Ca1 I7 Li2 Pa1 [P21/m] by ML-r2SCAN+rVV10 → electron effective mass m* 8.7 m_e
Br6 Ge1 Li2 Zn1 [P1] by ML-r2SCAN+rVV10 → electron effective mass m* 0.99 m_e